Estimates, from a fitted model

# ML-estimated elastic constant C11 [gigapascals]
Eu0.9Ba0.1Se0.96: 110
Hf9Mg2Be4N16: 400
La0.9Pr0.1N0.94: 180
EuBr2: 51
K3LiCr2O8: 52
Mn3.29Sn0.71: 130
Na2TcCl6: 25
PrNi2Se2C: 170
Na9Tl3P4Se15: 37
CoGa2S4: 110
Cl2F17Nb2SY: 23
Sc6Ga16Fe7: 180
Y6C5F8: 200
TlBaF3: 64
Si3Co4: 340
Al3In4As7: 100
Mg0.96Fe0.04O2H2: 160
La0.3Dy0.7: 61
cubic BiS (No. 225): 90
cubic Nb0.55Mo0.45 (No. 229): 360
ONbCo: 350
Se3O: 22
SrCe3Ti3FeO13: 270
CaTi4N6: 370